According to ML-r²SCAN, Pd2Ca2Sr [P4/mbm] has a real relative permittivity (n² − k²) at 633 nm of -5.0.
At the ML-r²SCAN level, Ba3Si6O9N4 [P21] shows a vibrational Helmholtz free energy at 200 K of 80.7 meV/atom.